Estimates from a network trained on simulations (not simulated directly):

| formula | symmetry | case | functional | remark | result |
|---|---|---|---|---|---|
| orthorhombic TbIrGe(001) surface | No. 62 | - | ML-r²SCAN | - | electron work function 2.7 eV |
| Li3Ce2YSe6 | C2/m | - | ML-r²SCAN | - | electronic part of the relative permittivity (ε_el) 5.8 |
| triclinic sodium orthoplumbate (Na4PbO4) | No. 2 | hydrogen in an interstitial position, under the most favorable growth conditions for the defect | ML-r2SCAN with HSE06 band edges | further charges may be stable | formation energy for E_F in the middle of the band gap -0.1 eV |
| crystalline W3Tc on amorphous Al2O3 with 4.5 O/nm² between them | - | - | ML-r²SCAN | a learned potential made the glass; this method failed a lab check | effective work function (EWF) 4.6 eV |
| tetragonal RaSiAs2(110) surface | No. 122 | - | an ML model of the study of adsorption in HSE06+D4 (starting from r2SCAN's structures) | - | E_ads(H) from HSE06+D4 -0.1 eV |
| Zn3SiP2Te2 | Pmma | - | ML-r2SCAN+rVV10 | - | isotopically pure average lattice thermal conductivity at room temperature (r2SCAN, BTE) 11 W/(m K) |
| IrO2(110)/monolayer BiOCl junction | - | - | ML-r2SCAN+rVV10 with HSE06 band edges | this method failed a lab check | n-type barrier height 0.3 eV |
| BaSn4O5 | P4/n | - | ML-HSEsol | - | predicted E_gap 1.8 eV |
| orthorhombic Ru4Mg(101) surface | No. 69 | - | ML-r²SCAN | - | r2SCAN-calculated hydrogen adsorption energy ΔE_H -0.8 eV |
| Si(110) with a PdSn3 overlayer | - | - | ML-r²SCAN | - | specific interface energy γ_i 0.6 J m⁻² |
| orthorhombic Zr2ZnGa3 | No. 70 | - | ML-r²SCAN | - | resistivity ρ at 300 K 27 μΩ-cm |
| CuI2 (2L) | - | - | ML-r2SCAN+rVV10 | this method failed a lab check | ideal work of separation 0.24 J m⁻² |
| rhombohedral AgScO2 | No. 166 | - | ML-r2SCANh | - | electronic part of the relative permittivity (ε_el) 4.9 |
| orthorhombic Ca2CuSn6 | No. 38 | - | ML-r²SCAN | - | predicted E_gap 0.0 eV |
| CuZn(110) on Mo-terminated Mo3Si(001) (A15 type) | - | - | ML-r2SCAN+rVV10 | this method failed a lab check | work of separation W_sep 3.2 J m⁻² |
| orthorhombic barium disilicate (BaSi2O5) | No. 62 | fluorine on the oxygen site | ML-HSE | further charges may be stable | transition level ε(0/+1) measured from the VBM 5.2 eV |